Surrogate-model predictions

With ML-r2SCAN+rVV10, we obtain for P4/mbm Nb3B2(100) on Pnnm PtO2(110) (remark: this method failed a lab check: work of separation) a work of separation of 5.4 J/m².

With ML-r2SCAN+rVV10, we obtain for orthorhombic Ru5Si3 (010) covered by cubic MgAu (111) a work of separation of 2.9 J/m².